The numbers that follow are not calculations or measurements: all are machine-learned estimates of what the specified method would give. Some random noise has been added.

For reference, the estimated r2SCAN separation energy per unit area (after relaxation, impurity kept on the side that minimizes the energy) for the Sn(100)/TiN(001) (rock salt structure) interface with Mg at a dose of 2.2e14 cm^-2 (remark: not checked against measurements) is 0.37 J/m².
When Mo at an interstitial site trapped by a vacancy whose nearest neighbours include three B in germanium is treated with estimated HSE06, the capture energy (drop in energy on adding one neutral interstitial to the neutral cluster) is about 4.4 eV.
Property: relaxed separation energy per unit area; system: NiAl(110)/WB(112) (α-MoB structure) with B impurities at 1.2e15 cm⁻² between film and substrate (remark: not checked against measurements); estimated r2SCAN value: 2.3 J/m².
Entry for Bi substituting for Si sitting between the RhGa (relaxed from COD 1540930) film and the Si(001) surface (remark: an idealized interface): estimated r2SCAN bulk-to-interface transfer energy (dopant energy at the best interface site minus that in the semiconductor) = -1.20 eV.
According to estimated HSE06, the neutral-interstitial binding energy for the Cl_i defect added to a cluster of two Be substituted next to a vacancy in silicon equals about 4.7 eV.
Property: relaxed film-substrate work of separation; system: Ti-ended Ti2AlC(0001) (211 MAX structure) coated with Zn(0001), with 7.1 atoms/nm² of Cl at the boundary (remark: not checked against measurements); estimated r2SCAN value: 0.0 J/m2.
